| crystal | symmetry | case | method | result |
|---|---|---|---|---|
| Au5GaRu | #63 | - | ML-r²SCAN | R(550 nm) 60.2 % |
| AsNiO7SbZn | #2 | at 300 K | ML-r2SCAN+U | median group velocity v_g of the heat carriers 3.40 km s⁻¹ |